Estimates, from a fitted model

# ML-estimated hardness [GPa]; ML-estimated Debye temperature [K]; ML-estimated volume per atom [Å³]; ML-estimated tensile modulus [GPa]; ML-estimated enthalpy of formation ΔH_f [eV/atom]
BiN: 3.22 240 17.87 120 0.37
AuBaMoS3: 2.18 190 23.2 52 -1.14
Ge₂H₇B₃S: 1.82 270 12.50 21 -0.09
Mn₃N₀.₉₁Li₀.₂₅C₀.₇₅ [#221]: 10.4 520 10.54 230 -0.32
CrAsS: 4.79 350 17.38 110 -0.58
Ga5C3O12 [Ia-3d]: 7.7 520 10.36 140 -1.88
HoAs₄Pd₆: 3.83 230 16.52 100 -0.64
BaAg2SiS3Se: 1.89 210 23.6 47 -1.03
SmY₂: 0.61 200 32.8 53 -0.05
Pt₄.₃₆Rh₁.₆₄ [#225]: 0.80 290 14.70 220 0.01
Fe0.291Ni0.679Sb1.99As0.02O4: 3.38 270 14.88 57 -1.44
Rh2B: 7.4 370 11.39 200 -0.26
RuO₀.₀₄S₁.₉₃: 18.4 540 14.57 310 -0.70
Pb₂Cl: 0.51 130 29.8 29 -0.57
YCo₂Pb₂ [#139]: 2.96 210 20.3 90 -0.17
Ti₂Al₀.₇₈Sn₀.₂₂C: 5.4 640 14.01 260 -0.76